Values estimated by a neural network for real and hypothetical materials (not simulated directly)

ML-r2SCAN+rVV10 gives 1T-PdTe₂(0001) covered by tetragonal Ba₂HfS₄(101) (remark: this method failed a lab check) a work of separation of 0.52 J/m².
ML-r2SCAN+rVV10 gives the ruthenium(101̄1)–1L tungsten diselenide interface a unrelaxed work of separation of 1.33 J/m².
an ML model of a learned potential predicts that non-crystalline Ta₁₆.₈Si₁₃.₇O₆₉.₅ has a density of 4.72 g/cm³.
ML-r2SCAN gives cubic Rh₂RuSc [Fm3̄m, cubic] a plasma frequency of 5.15 eV.
an ML model of a dielectric-dependent hybrid + spin-orbit coupling predicts that the junction between β-Ga₂O₃ and β-AlInₓGa₁₋ₓO₃ (x = 0.25), (010) orientation, at the in-plane lattice constant of β-Al₁.₅In₀.₅O₃ (remark: this method failed a lab check) has an electron barrier from the first layer into the second of 0.62 eV.
an ML model of a dielectric-dependent hybrid + spin-orbit coupling predicts that the junction between K₀.₅Na₀.₅Ta₀.₇₅Sb₀.₂₅O₃ and BiAlO₃, (001) orientation, at the in-plane lattice constant of SrTiO₃ (remark: this method failed a lab check) has a hole barrier from the first layer into the second of -1.01 eV.
ML-PBEsol predicts that trigonal La₄SmSi₉IrAu₂ [P3m1, trigonal] has a resistivity at 300 K of 45.9 μΩ cm.
ML-r2SCAN+rVV10 gives the (1-10) surface of AlInGa2As4 [P1] an ionization potential of 5.27 eV.
ML-r2SCAN predicts that rhombohedral Zn₁₅Ag₂La₂ [R3̄m, rhombohedral] has a plasma frequency of 3.86 eV.
ML-r2SCAN+rVV10 with HSE06 band edges predicts that the rock-salt lanthanum bismuthide (100)/trigonal zirconium diselenide (0001) interface (remark: this method failed a lab check) has an electron barrier of 0.13 eV.
ML-r2SCAN with HSE06's shift gives amorphous Al81P19 oxide (remark: a learned potential made the glass; this method failed a lab check) an estimated Tauc gap of 6.14 eV.
ML-r2SCAN gives Ta3Mn on amorphous Al2O3 with 4.5 O/nm² between them (remark: a learned potential made the glass) a unrelaxed work of separation of 2.43 J/m².
ML-r2SCAN+rVV10 with HSE06 band edges gives the iridium ditelluride–1L hafnium diselenide interface (remark: this method failed a lab check) an electron barrier of 0.30 eV.
ML-HSE06 predicts that monoclinic Be₄Mg₃Te₇ [C2, monoclinic] has an electronic permittivity of 6.05.
ML-HSE06 gives KNdTi4SnO11 [P-1] (remark: 4f levels left out) an estimated band gap of 3.07 eV.
ML-r2SCAN gives orthorhombic NiFe₇Zn₁₅Ta₆Y₂ [Cmmm, orthorhombic] a plasma frequency of 2.21 eV.